compound  space group  case  theory  remark  result
Sr₂InRuO₆  No. 225  In vacancy migration, ion charge: 2, path: the easiest  ML-HSE06 on a learned potential's paths  -  migration barrier Em 2.59 eV
Rh₅GaAl₂  No. 55  -  ML-r²SCAN  -  plasma energy 3.09 eV
Ir₄Zn₅Ga  No. 12  -  ML-r²SCAN  -  rigidity modulus 72 GPa
LaZn₂H₇(001) surface  No. 92  -  ML-r²SCAN  -  surface energy per unit area 0.46 J m⁻²
FeB4 on GaN(0001)  -  -  ML-r²SCAN with HSE06 band edges  this method failed a lab check  ΦBn 1.01 eV
β-AlGaO3/β-Ga2O3 on β-Al0.75In0.25GaO3(001)  -  -  an ML model of a dielectric-dependent hybrid + SOC  this method failed a lab check  VBM of β-AlGaO₃ relative to β-Ga₂O₃ -0.10 eV
Cs₂ZnIn₃(011̄2) surface  No. 166  -  ML-r²SCAN  -  work function Φ 2.14 eV
Ir₂Au₃  No. 14  -  ML-r²SCAN  -  plasma energy 4.12 eV
Pt3Sr on amorphous Al2O3  -  -  ML-r²SCAN  a learned potential made the glass  W_sep (unrelaxed) 1.54 J m⁻²
NaBaCa₂GaSbAsTe₂  No. 14  Va_Te×, Te-rich  ML-r²SCAN+rVV10  -  formation energy E_f 4.47 eV
Pt₃Se₂(0001) surface  No. 189  -  ML-r²SCAN+rVV10  -  work function Φ 5.28 eV
ScVO₄  No. 13  Va_O, in the growth that favours it most  ML-r²SCAN with HSE06 band edges  further charges may be stable  formation energy for EF in the middle of the band gap -0.20 eV
MgHg3S4  Pmn21  (010) surface  ML-r²SCAN+rVV10  -  ionization energy 6.15 eV
TlBaGdSi3O9  P-1  -  ML-HSE06  -  estimated band gap 5.32 eV
V3N5  P4/mmm  -  ML-r²SCAN  -  estimated band gap 0.00 eV
interface of Ca₀.₅Sr₀.₅TiO₃ with SrZrO₃ on a (001) LaScO₃ substrate  -  -  an ML model of a dielectric-dependent hybrid + SOC  this method failed a lab check  VBM of Sr₀.₅Ca₀.₅TiO₃ relative to SrZrO₃ 0.87 eV
Ta  Im-3m  dilute Sn solute  ML-r²SCAN  -  enthalpy of solution from the pure element -0.36 eV
YSb₃Te₆  No. 166  diffusion of interstitial Y, ion charge: 3, path: the easiest  ML-r²SCAN+rVV10 on a learned potential's paths  -  migration barrier Em 1.16 eV
Tl₂PtBrCl₅  No. 107  -  ML-r²SCAN+rVV10  -  me* 0.61 m_e
Sr₆ZnIn₃  No. 11  -  ML-r²SCAN  -  plasma energy 1.54 eV
Hf₇Bi  No. 225  -  ML-r²SCAN  -  heat of formation 0.02 eV/atom
Cs₂TiS₅(203̄) surface  No. 12  -  ML-r²SCAN  -  ionization energy 4.26 eV
VCuBiO₅(0001) surface  No. 160  from the bulk band edges  ML-r²SCAN  -  ionization energy 5.99 eV
NiAl(111) contact on LaNbO₄(221̄)  -  -  ML-r²SCAN+rVV10 with HSE06 band edges  this method failed a lab check  ΦBn 0.96 eV
InAlF₆  No. 12  Alᵢ, in the growth that favours it most  ML-r²SCAN with HSE06 band edges  further charges may be stable  formation energy for EF in the middle of the band gap 0.01 eV
a-Hf₂₁.₉La₈.₁Ti₃.₂Ca₂.₁O₆₄.₆  -  -  ML-r²SCAN  a learned potential made the glass  total dielectric constant (electronic + ionic) 20.6
YPt₂In(0001) surface  No. 194  -  ML-r²SCAN  -  surface energy per unit area 1.32 J m⁻²
BP(100) grown on BiF₃(010)  -  -  ML-r²SCAN+rVV10  this method failed a lab check  work of interfacial separation 1.35 J m⁻²
C₁₇H₁₃Se₃O  No. 11  -  ML-r²SCAN+rVV10  -  me* 3.4 m_e
Lu₇Ta₈SbO₃₂(010) surface  No. 5  -  ML-r²SCAN  -  ionization energy 6.36 eV
C26H30N4S4  P-1  (1-11) surface, from the bulk band edges  ML-HSE06  -  ionization energy 5.42 eV
ZnBe3O4  P-62c  neutral O vacancy, O-rich  ML-r²SCAN  -  formation energy E_f 5.67 eV